Surrogate-model predictions

At the surrogate r2SCAN+rVV10 level, a trigonal CaMg<sub>2</sub>Bi<sub>2</sub>(10-11)/cubic K<sub>2</sub>Se(110) junction shows a W<sub>sep</sub> of 0.63 J/m^2.
At the surrogate r2SCAN+rVV10 level, C2/m TaSb2(10-1) on Im-3m Li(110) shows a W<sub>sep</sub> of 1.85 J/m^2.
At the surrogate r2SCAN+rVV10 level, a fcc Au(111)/cubic Pd<sub>13</sub>Te<sub>3</sub>(111) junction shows a W<sub>sep</sub> of 2.64 J/m^2.
At the surrogate r2SCAN+rVV10 level, a cubic CoGa(111)/hexagonal Ni<sub>3</sub>N(0001) junction shows a W<sub>sep</sub> of 4 J/m^2.
At the surrogate r2SCAN+rVV10 level, a MAX-phase Ti<sub>2</sub>AlN(0001)/6H SiC(0001)B junction (remark: this method failed a lab check: work of separation) shows a W<sub>sep</sub> of 6.21 J/m^2.
At the surrogate r2SCAN+rVV10 level, a cubic CoSi<sub>2</sub>(110)/half-Heusler TmNiSb(110) junction (remark: this method failed a lab check: work of separation) shows a W<sub>sep</sub> of 2.62 J/m^2.
At the surrogate r2SCAN+rVV10 level, an orthorhombic PtSi(101)/L21 Co<sub>2</sub>MnAl(111) junction shows a W<sub>sep</sub> of 3.92 J/m^2.
At the surrogate r2SCAN+rVV10 level, Ni(111)/FeB-type TiSi(110) (remark: this method has passed no lab check, and failed one on pairs that react) shows a W<sub>sep</sub> of 3.87 J/m^2.
According to surrogate r2SCAN+rVV10, a hexagonal Zr<sub>5</sub>Al<sub>3</sub>C(10-10)/CsCl-type TlCl(100) junction (remark: this method failed a lab check: work of separation) has a W<sub>sep</sub> of 0.64 J/m^2.
At the surrogate r2SCAN+rVV10 level, Pb(111) on InTaO4(−111) (wolframite structure) (remark: this method failed a lab check: a work of adhesion's change between two substrates) shows a W<sub>sep</sub> of 0.56 J/m^2.
According to surrogate r2SCAN+rVV10, an orthorhombic SrRuO<sub>3</sub>(010)/tetragonal FePt(100) junction has a W<sub>sep</sub> of 3.98 J/m^2.
At the surrogate r2SCAN+rVV10 level, a η′-Cu<sub>6</sub>Sn<sub>5</sub>(110)/tetragonal Ta<sub>2</sub>Ni(110) junction shows a W<sub>sep</sub> of 4.06 J/m^2.